Values estimated by a neural network for materials that may not exist:

According to ML-r²SCAN, Ba2ScGa3Sn4 (I-4m2) has an average sound speed v_avg of 1.93 km/s.
At the ML-r²SCAN level, LuPb3 (Pm-3m) shows an average sound speed v_avg of 1.090 km/s.
At the ML-r²SCAN level, O2CuHg2S3 (P63/mmc) shows an average sound speed v_avg of 1.67 km/s.
At the ML-r²SCAN level, KRbScGe (Fddd) shows an average sound speed v_avg of 1.78 km/s.
At the ML-r2SCAN+rVV10 level, Ba6NbSn3PF7 (P4/m) shows an average sound speed v_avg of 2.36 km/s.
At the ML-r²SCAN level, Ca7CuPt2Se12 (I4/mmm) shows an average sound speed v_avg of 2.37 km/s.
According to ML-r²SCAN, La10Th5Mg3Al2Si4 (P4mm) has an average sound speed v_avg of 2.29 km/s.
According to ML-r²SCAN, La4LuAlCr3Co3 (P3m1) has an average sound speed v_avg of 1.86 km/s.
At the ML-r²SCAN level, Ga6IrRu (Pm-3) shows an average sound speed v_avg of 2.69 km/s.
At the ML-r2SCAN+U level, La3IrO8 (P2) shows an average sound speed v_avg of 2.73 km/s.
At the ML-r²SCAN level, Ca2Ta4Ga3Ge (P-4m2) shows an average sound speed v_avg of 2.34 km/s.
At the ML-r²SCAN level, Ba2Ag3Zn4Pd (P-4m2) shows an average sound speed v_avg of 1.43 km/s.
According to ML-r²SCAN, Mg3Mn2Ag (P4/mmm) has an average sound speed v_avg of 3.09 km/s.
At the ML-r²SCAN level, Ba2ZnGe (P21/m) shows an average sound speed v_avg of 1.91 km/s.
At the ML-r²SCAN level, Pd4IrMg (Cmmm) shows an average sound speed v_avg of 2.63 km/s.
According to ML-r²SCAN, Mo2Mg3Si (R-3m) has an average sound speed v_avg of 4.37 km/s.